This document contains no calculations or measurements, only machine-learned estimates of what each named method would give. Some random noise has been added.

Next is an overlayer of TiAl(101) on HfO2(110) (polar orthorhombic hafnia structure) with C at a dose of 1.2e15 cm^-2 at the buried interface (remark: this method failed a lab check: a work of adhesion's change between two substrates), where surrogate r2SCAN+rVV10 puts the interfacial work of separation at 1.5 J/m².
[surrogate HSE06] The binding energy (drop in energy from two distant neutral defects to one neutral pair) for a single Te atom replacing O and one P atom in place of a host O atom on neighbouring sites in Ga2O3 is 0.10 eV.
With exchange and correlation described by surrogate HSE06, the total binding energy (energy released on assembling the neutral cluster from isolated neutral defects) for a vacancy whose nearest neighbours include three Ga and one Te in Si is 6.6 eV.
Question: For the Cr(110)/Pb-ended PbTiO3(100) (tetragonal perovskite structure) stack with O at a coverage of 0.81 ML between the layers (remark: not checked against measurements), what is the relaxed work of separation (impurity left on the energetically preferred surface) in surrogate r2SCAN? Answer: about 0.5 J/m2.
For the neutral-state binding energy for wurtzite GaN containing Ag substituting for Ga and a single Cu interstitial as nearest neighbours, the surrogate HSE06 value is 3.7 eV.
Note on one C atom in an interstitial position at the interface of Pt2Ga3 on Si(111) (remark: an idealized interface): interfacial segregation energy (energy at the preferred interface site, taking the semiconductor interior as zero) with surrogate r2SCAN is -0.8 eV.
Within surrogate HSE06, the pair stabilization energy (energy saved by combining two neutral defects into a neutral complex) for the nearest-neighbour pair of a single C atom replacing S and one Ag atom in place of a host W atom in bulk 2H-WS2 comes to 0.92 eV.
Q: What is the surrogate HSE06 neutral-state binding energy for one W atom in an interstitial position directly beside the F_i defect in monoclinic ZrO2? A: 4.1 eV.
The surrogate HSE06 value of the binding energy (cost of moving the two defects far apart, all species neutral) for a complex of As at a site normally held by Ge and Mg substituting for Si at nearest-neighbour separation in SiGe is 2.0 eV.
We consider the vacancy-dopant cluster BGeV in Si (Fd-3m) (remark: all defects neutral), for which the surrogate HSE06 cumulative binding energy is 1.19 eV.
Estimated segregation energy (minimum dopant energy over interface sites minus its energy within the semiconductor) for the Nb (bcc)/Si(001) interface with substitutional C on the Si site (remark: an idealized interface) (surrogate r2SCAN): about -0.4 eV.
For a system consisting of the Ir(001)/Al2O3(100) (β-gallia structure) boundary decorated with 3.1e14 atoms/cm² of N (remark: this method failed a lab check: a work of adhesion's change between two substrates), the surrogate r2SCAN+rVV10 work of adhesion (energy per area to part the interface into relaxed surfaces, leaving the impurity where the energy is lower) is 1.0 J/m².
[surrogate r2SCAN] The segregation energy per atom (most stable interface position minus a position inside the semiconductor) for an interface between Ga and SiGe(110) containing one Ta atom in an interstitial position (remark: an idealized interface) is -3.15 eV.
Surrogate r2SCAN predicts the solute segregation energy (energy with the dopant at its preferred interface site less that with it in the semiconductor) for the S_Si substitutional defect at the plane of contact between Hf2Pd and Si(001) (remark: an idealized interface) to be about -2.3 eV.
Within surrogate r2SCAN+rVV10, the relaxed adhesion energy (work per area to split the interface, minimized over which surface keeps the impurity) for the Cu(001)-on-ζ-Fe2N-type V2C(111) interface carrying 2.2 atoms of F per square nanometre (remark: this method has passed no lab check, and failed one on pairs that react) comes to 2.5 J/m2.
In surrogate r2SCAN+rVV10, the work of separation (relaxed separated slabs minus the joined interface, per unit area, with the impurity on its preferred side) associated with a film of W(110) on rhombohedral perovskite-type LaAlO3(11-20) with 13.6 atoms/nm² of P at the interface (remark: this method failed a lab check: a work of adhesion's change between two substrates) is about 0.6 J/m2.
